These notes report only estimates from a machine-learned model of what the named methods would give, not calculations or measurements. Some random noise has been added.

The surrogate HSE06 result for the association energy (energy released on pairing, with all species neutral) of Si (Fd-3m) containing Hf substituting for Si and substitutional Ta as nearest neighbours is 2.6 eV.
The surrogate HSE06 number for the defect binding energy (pair and separate parts all uncharged, positive means bound) of the 1NN complex of the C-on-Si substitution with the Mo_i defect in silicon is -0.16 eV.
[surrogate HSE06] The pairwise binding energy for the nearest-neighbour pair of Mn at an interstitial site and the Co-on-Ge substitution in germanium (remark: all defects neutral) is 1.7 eV.
Q: What is the surrogate HSE06 defect-pair binding energy for the nearest-neighbour configuration of a single B interstitial and the Se_Ge substitutional defect in Ge (Fd-3m) (remark: all defects neutral)? A: 2.1 eV.
If surrogate HSE06 is used for the O-on-Si substitution and substitutional Zr on the Ge site side by side in SiGe, ordered as zinc blende (the real alloy is random), the resulting binding energy (drop in energy from two distant neutral defects to one neutral pair) is 3.3 eV.
Within the surrogate HSE06 approximation, the neutral-pair binding energy (positive when the pair is more stable than its separate neutral parts) for germanium containing a single Co atom replacing Ge and an extra Ru atom between lattice sites as nearest neighbours takes the value 1.9 eV.
Evaluating the defect-defect binding energy for the N_Si substitutional defect and substitutional Ge side by side in Si (Fd-3m) (remark: all defects neutral) with surrogate HSE06 gives 0.03 eV.
Q: What is the surrogate HSE06 pairing energy (isolated neutral defects minus neutral pair, positive if bound) for silicon containing substitutional Li on the Si site and Au at a site normally held by Si as nearest neighbours? A: 1.79 eV.
As for Ba at a site normally held by Ge directly beside one P atom in place of a host Si atom in SiGe (F-43m), the binding energy (neutral pair relative to its separate neutral parts, positive if bound) with surrogate HSE06 comes out at 2.2 eV.
For the pair binding energy (neutral charge states, negative if unbound) of the nearest-neighbour configuration of Mn on a host lattice site and the vanadium-on-Si substitution in silicon, surrogate HSE06 yields 2.42 eV.
The surrogate HSE06 number for the defect-pair binding energy (all species neutral, positive for attraction) of the nearest-neighbour configuration of a single vanadium atom replacing Ge and an interstitial Cu atom in Ge (Fd-3m) is 1.97 eV.
Modelling an extra Zn atom between lattice sites attached to the MgV complex in germanium (remark: all defects neutral) with surrogate HSE06, one finds that the binding energy of the added interstitial is 2.7 eV.
The surrogate HSE06 functional places the pair binding energy (neutral charge states, negative if unbound) for one H atom in place of a host Ge atom adjacent to the Al-on-Ge substitution in Ge (Fd-3m) at 0.5 eV.
With exchange and correlation described by surrogate HSE06, the interstitial trapping energy (energy before capture minus energy after, neutral charge states throughout) for an extra Na atom between lattice sites trapped by the P4V complex in silicon is 3.2 eV.
Checked the surrogate HSE06 pair binding energy for a defect pair in germanium with Zn on the Ge sublattice next to substitutional Sn (remark: all defects neutral) and got 0.5 eV.
The surrogate HSE06 functional places the total binding energy (energy released on assembling the neutral cluster from isolated neutral defects) for a complex of one vacancy and two Se and one Al on adjoining lattice sites in germanium at 5.0 eV.
Estimated defect-defect binding energy for a complex of one As atom in place of a host Ge atom and one Pt atom in an interstitial position at nearest-neighbour separation in SiGe, ordered as zinc blende (the real alloy is random) (remark: all defects neutral) (surrogate HSE06): 0.3 eV.
Estimated pair binding energy for the 1NN complex of an interstitial C atom with one In atom in place of a host Si atom in SiGe, ordered as zinc blende (the real alloy is random) (remark: all defects neutral) (surrogate HSE06): 1.1 eV.
